Estimated by a model fitted to DFT

interface between Pd (111) and SiO2 (0001) (quartz structure) by estimated r²SCAN+rVV10 (remark: this method failed a lab check: a work of adhesion's change between two substrates) → interfacial work of separation 0.4 J/m2
P4/mmm MnPd(001) on Pm-3m ThRh3(100) by estimated r²SCAN+rVV10 → interfacial work of separation 5.5 J/m2
ZnSe (100) [F-43m]/SnO (001) [P4/nmm] stack by estimated r²SCAN+rVV10 → interfacial work of separation 0.5 J/m2
ZrAl3 (101) [I4/mmm]/Na (110) [Im-3m] stack by estimated r²SCAN+rVV10 → interfacial work of separation 1.2 J/m2
Sr3SiO (010) [Pnma]/KCl (100) [Fm-3m] stack by estimated r²SCAN+rVV10 → interfacial work of separation 0.4 J/m2
R-3m As(0001) on I41/amd TiO2(101) by estimated r²SCAN+rVV10 (remark: this method failed a lab check: work of separation) → interfacial work of separation 0.3 J/m2
Hf3Ge (110) [P4_2/n]/Cu3Au (110) [Pm-3m] stack by estimated r²SCAN+rVV10 → interfacial work of separation 4.1 J/m2
NiAs (10-11) [P6_3/mmc]/Ti (10-10) [P6_3/mmc] stack by estimated r²SCAN+rVV10 → interfacial work of separation 4.1 J/m2